ML-GGA-PBEsol gives Be5Ni3Co (2-1-11) in P-31m, trigonal an E_vac − E_F of 5.0 eV.

ML-r2SCAN meta-GGA predicts that CuWSi2 (100) in I4/mmm, tetragonal has a surface energy per unit area of 1.9 J/m^2.